At the ML-DFT (r2SCAN) level, Ni₃Pd₄Zn (#123) shows a plasma frequency ωp of 5.42 eV.

At the ML-r²SCAN+rVV10 level, amorphous Zr44N23H8C25 at 2.176 g/cm³ (remark: a learned potential made the glass) shows an energy of formation ΔEf of -1.09 eV atom⁻¹.

According to ML-DFT (r2SCAN), TiMnCoGa (#216) has a formation energy of -0.31 eV atom⁻¹.

At the ML-DFT (r2SCAN) level, the (101̄1) Mn₈Bi₇Pd₁₄Au₅ surface (#166) shows a surface energy per unit area of 0.96 J m-2.

At the ML-r²SCAN+U on a learned potential's paths level, O vacancy hopping in Zr₆Nb₂CuAu₃O₄ (#63) (path: the easiest) shows a diffusion energy barrier of 2.22 eV.

At the ML-DFT (r2SCAN) level, glassy Zr₀.₆₅P₀.₂B₀.₁₅ (remark: a learned potential made the glass; the modulus is about 15% above a fully relaxed glass's) shows a Young's modulus E of 126 GPa.

According to ML-DFT (r2SCAN), W2Ru6B (P-6m2) has a formation energy of -0.09 eV atom⁻¹.

At the ML-DFT (r2SCAN) level, CaTi₂₁Si₉Ni₃Ge₂ (#12) shows a plasma frequency ωp of 1.68 eV.